compound	symmetry	system	theory	coherences' conductivity κC as a percentage of total lattice thermal conductivity
CaGa2O4	Fd-3m	at 300 K	ML-r2SCAN meta-GGA	11.5
rhombohedral Mg₂GdSbO₆	R3	at a temperature of 300 K	ML-r2SCAN+U	3.6
orthorhombic SmAlSe₃	Pna2₁	at a temperature of 300 K	ML-r2SCAN meta-GGA	15.6
triclinic Na₂W₂O₇	P1̄	at a temperature of 300 K	ML-r2SCAN meta-GGA	21.5
VMo3Se8	P-6m2	at 300 K	ML-r2SCAN+rVV10	0.3
tetragonal ZnGa₂SiAs₄	I4̄2m	at a temperature of 300 K	ML-r2SCAN meta-GGA	0.5
cubic MgCaTe₂	Pm3̄n	at a temperature of 300 K	ML-r2SCAN+rVV10	13.5
monoclinic Ca₂YIn₄AgS₇	P2/m	at a temperature of 300 K	ML-r2SCAN meta-GGA	32.9
rhombohedral SiHf₂O₆	R3m	at a temperature of 300 K	ML-r2SCAN meta-GGA	5.3
orthorhombic Mo₃Sb₂O₁₂	Pbcn	at a temperature of 300 K	ML-r2SCAN meta-GGA	41.7
tetragonal AgCuAl₂S₄	I4̄2m	at a temperature of 300 K	ML-r2SCAN+rVV10	4.2
Ra3Sc2F2O5	Cm	at 300 K	ML-r2SCAN meta-GGA	12.6